Crystal & Symmetry & Functional & Formation enthalpy [eV atom⁻¹] \\
\hline
rhombohedral Mg2ScCr3S8 & R-3m & ML-r2SCAN & -1.44 \\
monoclinic Rh6Zn5Si & Cm & ML-r2SCAN & -0.55 \\